Estimates, from a fitted model

Columns: ML-estimated bandgap [eV]; ML-estimated bulk modulus B [gigapascals]
La3C6N11 (P4bm) = 4.1, 67
InCuSe₀.₃₄S₁.₆₆ = 1.3, 66
Ga1 Na1 O7 P2 = 6.6, 83
Br2 Mo2 O1 (Cmcm, no. 63) = 1.8, 27.0
Re₀.₃W₀.₇O₃ = 2.0, 131
K₂In₃Cu₀.₈₅Ag₀.₁₅Se₆ = 1.6, 26.5
Cs₅Ti₆Cu₀.₁Ag₀.₉Se₂₇ = 1.1, 19.7
Ag2.36Eu6Sn4.64S16 = 1.5, 53